Surrogate-model predictions for known or invented materials (not calculations):

* Zr0.62Al0.38Ox glass: ML-r²SCAN+rVV10 (remark: a learned potential made the glass) mass per unit volume 4.8 g/cm3
* amorphous Hf30Zr30Al26Y14 oxide: ML-r²SCAN+rVV10 (remark: a learned potential made the glass) mass per unit volume 6.3 g/cm3
* amorphous Fe82B14Co4: ML-r²SCAN (remark: a learned potential made the glass) mass per unit volume 7.5 g/cm3
* glassy Y–Zr–P (60 at.% Y, 34 at.% Zr and 6 at.% P): ML-r²SCAN (remark: a learned potential made the glass) mass per unit volume 5.1 g/cm3
* Nb0.64W0.22Zr0.14Ox glass: ML-r²SCAN+rVV10 (remark: a learned potential made the glass) mass per unit volume 4.5 g/cm3
* Si-Sr-O-N glass (cation ratio Si:Sr = 80:20, N/(N+O) = 0.41): ML-r²SCAN+rVV10 (remark: a learned potential made the glass) mass per unit volume 3.1 g/cm3
* W–Al–Te glass (54 at.% W, 23 at.% Al and 23 at.% Te): ML-r²SCAN+rVV10 (remark: a learned potential made the glass) mass per unit volume 11.5 g/cm3
* amorphous Al8Te92: ML-r²SCAN+rVV10 (remark: a learned potential made the glass) mass per unit volume 5.5 g/cm3